The following values are all machine-learning estimates of the named functional's results, rather than calculations or measurements. Some random noise has been added.

The short answer is that the ML-estimated r2SCAN interface segregation energy (referenced to the dopant inside the semiconductor, negative if the best interface site attracts it) for a substitutional Al atom at the interface that Si(001) forms with TiPt3 (relaxed from COD 1539263) (remark: an idealized interface) is -1.0 eV.
At the ML-estimated r2SCAN level, the interface segregation energy (lowest-energy interface site minus semiconductor bulk site) for one Bi atom in place of a host Ge atom at the interface that Ge(111) forms with Yb (fcc) (remark: an idealized interface) is -2.7 eV.
Method: ML-estimated r2SCAN; property: segregation energy per atom (most stable interface position minus a position inside the semiconductor); structure: Na at an interstitial site at the boundary between Ge(001) and a film of VSi2 (remark: an idealized interface); value: -1.8 eV.
Next is one Mo atom in an interstitial position in the interfacial region of PdBi2 (relaxed from COD 9012855)/SiGe(110) (remark: an idealized interface), where ML-estimated r2SCAN puts the bulk-to-interface segregation energy at -1.5 eV.
For Ga substituting for Si at the boundary between Si(111) and a film of Er5Si3 (remark: an idealized interface), the ML-estimated r2SCAN segregation energy is -1.1 eV.
